ML-r2SCAN gives cubic Ba<sub>4</sub>MgNbVCdS<sub>12</sub> (Fm-3m, No. 225) a spin polarization P at the Fermi energy of 5 %.
ML-r2SCAN gives orthorhombic HfNb<sub>2</sub>Mo (Immm, No. 71) a spin polarization P at the Fermi energy of -4 %.